At the ML-r²SCAN level, Sn<sub>3</sub>SrAu<sub>4</sub> [Im-3m] shows a shear modulus of 12.5 GPa.
At the ML-r2SCAN+rVV10 level, bilayer Mo<sub>2</sub>NbTe<sub>2</sub> (remark: this method failed a lab check) shows a work of adhesion of 0.378 J m-2.
According to ML-r2SCAN+rVV10 with HSE06 band edges, La on Ca's site in CaMn2F6 [P-1] (in the growth that favours it most) (remark: further charges may be stable) has a defect formation energy E^f for a mid-gap Fermi level of 0.44 eV.
According to ML-r2SCAN+rVV10, YB<sub>12</sub>As<sub>9</sub>P<sub>4</sub> [Fm-3m] has a shear modulus of 115 GPa.
At the ML-r²SCAN level, FeGaAl<sub>2</sub> [P4<sub>2</sub>/mnm] shows an electronic contribution to the dielectric constant of 21.7.
At the ML-r²SCAN level, the (0001) surface of InGe2 [R-3m] shows a surface energy σ of 0.61 J m-2.
According to ML-r2SCAN, quasi-harmonic to first order, TmAs<sub>2</sub>Ge<sub>4</sub> [Cmcm] has a mean linear thermal expansion coefficient at 300 K from r2SCAN of 12.1 ppm/°C.
According to ML-r2SCAN+rVV10 with HSE06 band edges, the HfSiS/MoS<sub>2</sub> monolayer junction (remark: this method failed a lab check) has a Φ<sub>Bn</sub> of 0.66 eV.
At the ML-r2SCAN+U level, NiIn<sub>2</sub>SnO<sub>6</sub> [R3] shows a bulk modulus B of 178 GPa.
According to ML-r²SCAN, iron-lanthanum-tantalum-silicon metallic glass (56 at.% Fe, 17 at.% La, 17 at.% Ta and 10 at.% Si) (remark: a learned potential made the glass) has a volumetric mass density of 8.54 g/cc.
According to ML-r²SCAN, Ca2Mg3Be10Hg5S20 [P1] has a r2SCAN electronic dielectric constant of 5.41.
At the ML-r2SCAN with HSE06 band edges level, Ti<sub>3</sub>Pd<sub>5</sub>/N-terminated diamond (111) (remark: this method failed a lab check) shows a Φ<sub>Bn</sub> of 1.15 eV.
At the ML-optB88-vdW level, VIn [Cmcm] shows a predicted E<sub>g</sub> of 0.00 eV.
At the ML-r2SCAN+rVV10 level, the (001) surface of PdSiSe3 [C2/m] shows an ionization energy of 5.92 eV.
According to ML-r²SCAN, Ba<sub>2</sub>Sr<sub>6</sub>Ca<sub>5</sub>Sn<sub>8</sub>Ir [P4mm] has a bulk modulus B of 32.7 GPa.
At the ML-r²SCAN level, a neutral vacant magnesium site (Va<sub>Mg</sub>) in Sr<sub>2</sub>Mg<sub>6</sub>RhIr [Fm-3m] (at the Mg-rich extreme) shows a ΔE<sub>f</sub> of 1.62 eV.
At the ML-r2SCAN+rVV10 level, a-Ge-Al-O (cation ratio Ge:Al = 50:50) (remark: a learned potential made the glass) shows an energy of formation of -2.39 eV atom⁻¹.
At the ML-r²SCAN level, the interface between TiSc and a-Al<sub>2</sub>O<sub>3</sub> (remark: a learned potential made the glass) shows an unrelaxed W<sub>sep</sub> of 4.41 J m-2.
According to ML-r2SCAN with HSE06's shift, a-(Lu<sub>0.47</sub>Y<sub>0.46</sub>B<sub>0.07</sub>)<sub>2</sub>O<sub>3</sub> (remark: a learned potential made the glass; this method failed a lab check) has a predicted Tauc band gap of 5.16 eV.
At the ML-HSE level, As vacancy in Sr3As2 [R-3c] (remark: further charges may be stable) shows a (-1/0) defect level above the top of the valence band of 1.87 eV.
At the ML-r²SCAN level, the (010) face of Ti<sub>6</sub>Zn<sub>5</sub>Ga [Cmmm] shows a work function of 4.23 eV.
At the ML-r²SCAN level, VCu3P2 [P21] shows a predicted E<sub>g</sub> of 0.00 eV.
According to ML-HSE, Nd<sub>2</sub>Zr<sub>3</sub>O<sub>8</sub>Cl<sub>2</sub> [Pbcn] (remark: 4f levels left out) has a predicted E<sub>g</sub> of 5.85 eV.
According to ML-r2SCAN with HSE06 band edges, Hf<sub>3</sub>Ge<sub>2</sub>/Ga<sub>2</sub>AsP (001) (remark: this method failed a lab check) has a Φ<sub>Bn</sub> of 1.00 eV.
According to ML-r2SCAN+rVV10 with HSE06 band edges, Cu (111)/KBr (110) (rock salt type) has a Φ<sub>Bn</sub> of 2.30 eV.
According to ML-r2SCAN+rVV10, Rb<sub>2</sub>SnSb<sub>2</sub>Se<sub>6</sub> [P-3] has an electron effective mass m* of 0.39 m₀.
According to ML-HSE, Ca<sub>7</sub>MgSn<sub>8</sub>O<sub>24</sub> [P2<sub>1</sub>2<sub>1</sub>2<sub>1</sub>] has an electronic contribution to the dielectric constant of 3.61.
At the ML-r²SCAN level, Sr4Ni2InGa4 [C2/m] shows a predicted E<sub>g</sub> of 0.00 eV.
According to ML-r2SCAN+rVV10, Pt<sub>2</sub>GaGeSe<sub>8</sub> [C2/m] has a bulk modulus B of 54 GPa.
According to ML-HSE, substitutional fluorine on the sulfur site (F<sub>S</sub>) in ZrS<sub>3</sub> [Cmcm] (remark: further charges may be stable) has a (0/+1) defect level above the top of the valence band of 1.68 eV.
According to ML-r2SCAN+rVV10 with HSE06 band edges, an orthorhombic ZrSi<sub>2</sub> (010) contact on monoclinic ZrO<sub>2</sub> (110) (remark: this method failed a lab check) has a Φ<sub>Bn</sub> of 1.02 eV.
According to ML-r2SCAN+rVV10 with HSE06 band edges, the orthorhombic PrScO<sub>3</sub> (001)/cubic C (100) interface (remark: 4f levels left out) has a valence-band edge of the film above that of the substrate of -2.57 eV.